Machine-learning estimates, not calculations

Within surrogate HSE06, W at a site normally held by Zr directly beside substitutional C on the O site in monoclinic ZrO2 (remark: shallow levels aren't counted) is found to have a 0/-1 level relative to the VBM of 4 eV.

Within ML-estimated HSE06, antimony in place of one silicon atom beside substitutional phosphorus on the oxygen sublattice in α-quartz SiO2 (remark: shallow levels aren't counted) is found to have a transition level above valence band (+2/+1) of 1.59 eV.

The first-neighbour pair formed by O at an interstitial site and the Sb-on-Sn substitution in rutile SnO2 was studied in ML-HSE06, where its binding energy (positive if they attract) (Sb_Sn(+1) + O_i(-2) → Sb_Sn–O_i(-1)) equals 0.99 eV.

Within surrogate r2SCAN, the +1 state of Ta on the Cd site paired with a Cd vacancy in CdTe (F-43m) (zinc-blende) is found to have a hopping barrier for long-range diffusion of 1.59 eV.

Within ML-HSE06, the Cu_Ti-Mn_Ti complex in rutile (TiO2) (remark: shallow levels aren't counted) is found to have a 0/-1 level relative to the VBM of 0.83 eV.

In on Ge's site next to Si on Ge's site in diamond-cubic Ge (Fd-3m) was studied in ML-estimated HSE06, where its binding energy (positive if they attract) (between neutral defects) equals 0 eV.

B on C's site next to interstitial Be in 4H-SiC was studied in estimated HSE06, where its binding energy of the neutral pair equals 2.33 eV.

Within ML-HSE06, Ta on Ga's site next to Te on As's site in zinc-blende GaAs is found to have a binding energy evaluated at mid-gap of 0.03 eV.

Within ML-HSE06, C on O's site next to Ga on Hf's site in hafnon, HfSiO4 (remark: shallow levels aren't counted) is found to have a ε(+3/+1) − E_V of 2.85 eV.

Within ML-predicted HSE06, the nearest-neighbour pair of one Cu atom in place of a host Y atom and a single Ge atom replacing Y in bixbyite Y2O3 (remark: shallow levels aren't counted) is found to have an energy of the -3/-4 transition above the valence band top of 5.64 eV.

Within ML-predicted HSE06, N occupying one O site immediately neighbouring an extra Fe atom between lattice sites in polar orthorhombic HfO2 (remark: shallow levels aren't counted) is found to have a ε(-1/-3) − E_V of 5.58 eV.

Within estimated HSE06, Sc on the C sublattice directly beside one Cu atom in an interstitial position in diamond is found to have an association energy for Sc_C(-1) + Cu_i(0) → Sc_C–Cu_i(-1) of 1 eV.

The first-neighbour pair formed by Mo at a site normally held by Ga and P at a site normally held by O in β-Ga2O3 (C2/m) was studied in estimated HSE06, where its binding energy (positive if they attract) (between neutral defects) equals 1.47 eV.

Within surrogate HSE06, Cl migration by the vacancy mechanism in MgO (Fm-3m) (rock-salt, on O's site, paired with a vacancy of O, charge +1) is found to have a migration barrier of 4.64 eV.

Interstitial Mn diffusion in GeO2 (P3121) (α-quartz, charge +3) was studied in surrogate r2SCAN, where its hopping barrier for long-range diffusion equals 0.41 eV.

N at an interstitial site directly beside the La-on-Al substitution in wurtzite AlN was studied in surrogate HSE06, where its binding energy (positive if they attract) (between neutral defects) equals 0.46 eV.

Within ML-estimated HSE06, substitutional Hf on the In site directly beside a single Re atom replacing Zn in InGaZnO4 (P2/m) (an ordered alloy) is found to have a binding energy evaluated at the conduction band's bottom of -0.14 eV.

Within ML-predicted HSE06, the nearest-neighbour pair of a single S atom replacing O and the Na-on-Hf substitution in Hf0.5Zr0.5O2 in hafnia's polar orthorhombic form, with Hf and Zr in alternate (001) planes is found to have a pair binding energy at total charge -1 of 2.06 eV.

Interstitial F in the +1 charge state in AlAs (zinc-blende) was studied in estimated r2SCAN, where its diffusion barrier equals 1.55 eV.

Within ML-estimated HSE06, a complex of indium at an aluminum site and yttrium substituting for aluminum in theta-Al2O3 (C2/m) is found to have a stabilization energy of the pair in In_Al(0) + Y_Al(0) → In_Al–Y_Al(0) of 0 eV.

Within surrogate HSE06, an extra, interstitial Mn atom beside a Fe_i interstitial in Si-I is found to have a binding energy (positive if they attract) (Fe_i(0) + Mn_i(+1) → Fe_i–Mn_i(+1)) of 0.63 eV.

A Ca_Ga substitution paired with sodium replacing a gallium atom in wurtzite GaN (P63mc) was studied in ML-estimated HSE06, where its pair binding energy (Ca_Ga(0) + Na_Ga(+1) → Ca_Ga–Na_Ga(+1)) equals 1.01 eV.

Within estimated HSE06, the first-neighbour pair formed by the As-on-B substitution and substitutional Ga on the B site in zinc-blende BAs is found to have a binding energy (attraction positive) for As_B(0) + Ga_B(0) → As_B–Ga_B(0) of 0.05 eV.

Within ML-HSE06, a C atom occupying a Ge site paired with interstitial Si in zinc-blende SiGe (an ordered alloy) is found to have a binding energy when E_F lies at mid-gap of 1.25 eV.